hexagonal NbRhZn (space group P6₃/mmc, no. 194) / ML-DFT (r2SCAN) / Q_LSP (−ε′/ε″) at 633 nm: 0.06
tetragonal SrPtIr₆ (space group P4/mmm, no. 123) / ML-DFT (r2SCAN) / Q_LSP (−ε′/ε″) at 633 nm: 0.35
monoclinic Mg₄RhGa (space group C2/c, no. 15) / ML-DFT (r2SCAN) / Q_LSP (−ε′/ε″) at 633 nm: 0.48
ZnPt2Ga4 (space group R-3m) / ML-DFT (r2SCAN) / Q_LSP (−ε′/ε″) at 633 nm: 1.13